The ML-estimated formation enthalpy of HfAl0.67Zn2.33 is -0.27 eV/atom (room temperature).
The ML-estimated bulk modulus of InClO is 41.3 GPa (room temperature).
The ML-estimated band-gap energy of Cd2H3Cl is 4.0 eV (room temperature).
The ML-estimated refractive index n of LaY3S6 is 2.56 (room temperature).
The ML-estimated coefficient of thermal conductivity of CuCr0.92Sn1.08S4 is 1.37 W m⁻¹ K⁻¹ (room temperature).
The ML-estimated Debye temperature of Ca3Mg6Ni6Sb10 is 259 K (room temperature).
The ML-estimated rigidity of NaBiF4 is 25.8 GPa (room temperature).
The ML-estimated hardness of Ta0.2Mo0.8C is 28.9 GPa (room temperature).
The ML-estimated Debye temperature of Sr2V2InSbO11 is 281 K (room temperature).
The ML-estimated band-gap energy of Ba2Al2Te5 is 2.0 eV (room temperature).
The ML-estimated band-gap energy of BiPInO4Cl is 4.2 eV (room temperature).
The ML-estimated direct gap of CsRb2CrTe3 is 0.85 eV (room temperature).
The ML-estimated lattice constant a of La16PdAl12 (No. 189) is 10.54 ångströms (room temperature).
The ML-estimated elastic constant C11 of EuSn0.95Nb0.05O3 is 259 GPa (room temperature).
The ML-estimated volume per atom of Rb2OsCCl5O is 25.6 Å³ (room temperature).
The ML-estimated bulk modulus of Sr0.05Ca0.95CO3 (No. 62) is 59 GPa (room temperature).